We used a machine-learned model to estimate what the named method would give for every value below; these are not calculations or measurements. Some random noise has been added.

The predicted binding energy (neutral defects, positive means attraction) for the (V_O–Mn_i) defect complex in hafnium zirconium oxide HfZrO4 (Pc, no. 7, ordered alloy structure), using estimated HSE06, is 1.51 eV.
We consider a palladium–tungsten defect pair (Pd_Be–W_i) in wurtzite beryllium monoxide (P63mc, hexagonal), for which the estimated HSE06 binding energy Eb for neutral defects (positive = bound) is 4.5 eV.
Question: For a complex of a Nb dopant on a N site and a C dopant on a N site in sinoite (Si$_{2}$N$_{2}$O), what is the complex binding energy for neutral pair from neutral constituents (energy released on pairing) in estimated HSE06? Answer: 1.77 eV.
The estimated HSE06 result for the pairing energy (neutral defects, isolated defects minus complex) of the Pt_{i}–Ge_{Mg} complex in rock salt MgO is 1.8 eV.
For a system consisting of a Zr interstitial paired with a vanadium interstitial in cassiterite (SnO₂), the estimated HSE06 complex binding energy (neutral defects, > 0 is attractive) is -0.43 eV.
Applied to substitutional Ag on the Si site paired with a C interstitial (Ag_{Si}–C_{i}) in beta-trisilicon tetranitride, estimated HSE06 gives the binding energy (positive if they attract) (between neutral defects) as about 5.9 eV.
For the aluminum–tellurium complex (Al_Ca–Te_F) in cubic CaF2, the estimated HSE06 binding energy of the complex (neutral pair from neutral constituents, positive if bound) is about 6.0 eV.
For the binding energy (positive if they attract) (between neutral defects) of a substitutional C impurity at the P site adjacent to Zr in an interstitial position in zinc-blende GaP, estimated HSE06 yields 2.81 eV.
For the binding energy (neutral pair from neutral constituents, positive if bound) of a defect pair of Cl on the F site and Al on the Ca site in fluorite CaF₂, estimated HSE06 yields 0.6 eV.
Estimated HSE06 puts the E_bind (energy cost of separating the pair) for neutral defects for chromium incorporated on the hafnium sublattice paired with an interstitial iron atom in hafnium oxide (Pca2_1, no. 29) at 6.3 eV.
Based on estimated HSE06, the pairing energy (positive means attraction) for neutral defects for a complex of interstitial vanadium and interstitial N in cubic yttrium oxide is estimated at 5.8 eV.
With estimated HSE06, the pair binding energy (neutral defects, positive if bound) for a Zr atom occupying a B lattice site complexed with a S interstitial in zinc-blende boron nitride is 4.4 eV.
When N on O's site next to interstitial S in theta-Al2O3 (C2/m) is treated with estimated HSE06, the binding energy (positive if they attract) (between neutral defects) is 1.88 eV.
The binding energy (positive if they attract) (between neutral defects) that estimated HSE06 assigns to As on O's site next to Br on O's site in alpha-quartz GeO2 (P3121) is 2.85 eV.
Based on estimated HSE06, the pair binding energy (neutral defects, > 0 is attractive) for O-site F adjacent to interstitial Ag in tetragonal SrTiO$_{3}$ (#140) is estimated at 0.52 eV.
According to estimated HSE06, the binding energy Eb (positive if bound) for neutral defects for the Sb-Te pair (Sb_{C}–Te_{C}) in 3C-carborundum equals 0.3 eV.
Estimated HSE06 | C on O's site next to W on Si's site in HfSiO4 (I41/amd) | pair binding energy for neutral pair from neutral constituents (positive = bound) | 2.9 eV
The short answer is that the estimated HSE06 Eb (positive means attraction) for neutral pair from neutral constituents for a S_O-W_i pair in cuprite red copper oxide is -0.13 eV.
